Compound, Symmetry, Functional, Result
Na2Y6Te9, P-62m, ML-r2SCAN+rVV10, shear modulus 20.6 GPa
O8P2Rb2V, I222, ML-r2SCAN+U and HSE06, electronic permittivity 2.39